Formula & Space group & Functional & Remark & Result \\
\hline
a-SiYLaOxNy (Si:Y:La = 50:40:10, O:N = 90:10) & - & ML-DFT (r2SCAN) & a learned potential made the glass & εs 12 \\
amorphous Sb58Sr42 oxide & - & an ML model of a learned potential & - & mass density 4.5 g/cc \\
C6H12Br2GeSe2 & Cmc21, orthorhombic & ML-r²SCAN+rVV10 & - & effective mass of electrons 1.2 m₀ \\
CrRu7Si8 & R3 & ML-DFT (r2SCAN) & - & compression modulus 223 GPa \\